Surrogate-model predictions

Calculations on TiAl(101) on ZrO2(101) (tetragonal zirconia structure) with ML-r2SCAN+rVV10 (remark: this method failed a lab check: a work of adhesion's change between two substrates) yield an ideal work of separation of 1.66 J m⁻². Calculations on Cmcm BaPd(010) on R-3m NaRhO2(0001) with ML-r2SCAN+rVV10 (remark: this method failed a lab check: work of separation) yield an ideal work of separation of 0.94 J m⁻². Calculations on tetragonal Y2BiO2(001) with a C15 YRh2(100) overlayer with ML-r2SCAN+rVV10 yield an ideal work of separation of 2.89 J m⁻². With ML-r2SCAN+rVV10, we obtain for monoclinic HfS3(001) with a tetragonal Pd4S(100) overlayer (remark: this method failed a lab check: work of separation) an ideal work of separation of 1.08 J m⁻². With ML-r2SCAN+rVV10, we obtain for orthorhombic Ca3AsN(100) with a fcc Rh(110) overlayer (remark: this method failed a lab check: work of separation) an ideal work of separation of 2.55 J m⁻². With ML-r2SCAN+rVV10, we obtain for δ-Ni2Si(100) with a monoclinic Nb2Se3(10-1) overlayer an ideal work of separation of 1.6 J m⁻². Calculations on the Ti(0001)/monazite-structured LaPO4(001) interface with ML-r2SCAN+rVV10 (remark: this method failed a lab check: a work of adhesion's change between two substrates) yield an ideal work of separation of 1.51 J m⁻². With ML-r2SCAN+rVV10, we obtain for fcc Pt(110) with a cubic Fe3O4(110) overlayer an ideal work of separation of 2.7 J m⁻².